Machine-learning estimates, not calculations

Calculations on face-centered cubic Pd(110)/trigonal Ni2In3(01-11) with surrogate r2SCAN+rVV10 yield a separation work of 3.58 J/m². With surrogate r2SCAN+rVV10, we obtain for tetragonal NbP(001)/TiO2(100) [P4_2/mnm] (remark: this method failed a lab check: work of separation) a separation work of 2.22 J/m². Calculations on hexagonal MoP(10-10)/chalcopyrite CuInTe2(001) with surrogate r2SCAN+rVV10 (remark: this method failed a lab check: work of separation) yield a separation work of 1.03 J/m². Calculations on hexagonal AlN(10-10)/orthorhombic KO(110) with surrogate r2SCAN+rVV10 yield a separation work of 1.66 J/m². Calculations on tetragonal Hf3Ge2(110)/cubic ScSe(100) with surrogate r2SCAN+rVV10 yield a separation work of 1.74 J/m². With surrogate r2SCAN+rVV10, we obtain for P6/mmm TaB2(0001) on I-42d ZnCN2(110) (remark: this method failed a lab check: work of separation) a separation work of 1.82 J/m². With surrogate r2SCAN+rVV10, we obtain for body-centered cubic Mo(110)/tetragonal TlInSe2(110) (remark: this method failed a lab check: work of separation) a separation work of 2.35 J/m². Calculations on rhombohedral Sb(0001)/TiSi2(010) [Fddd] with surrogate r2SCAN+rVV10 yield a separation work of 0.95 J/m². With surrogate r2SCAN+rVV10, we obtain for rhombohedral MgPSe3(0001)/4H SiC(0001)A a separation work of 0.86 J/m². With surrogate r2SCAN+rVV10, we obtain for rutile-type IrO2(100)/cubic Ti2C(110) a separation work of 6.86 J/m². Calculations on Pnma CoB(110) on P63/mmc YCuO2(11-20) with surrogate r2SCAN+rVV10 (remark: this method failed a lab check: work of separation) yield a separation work of 2.26 J/m². Calculations on hexagonal Ru(10-10)/orthorhombic IrSi(010) with surrogate r2SCAN+rVV10 yield a separation work of 4.54 J/m².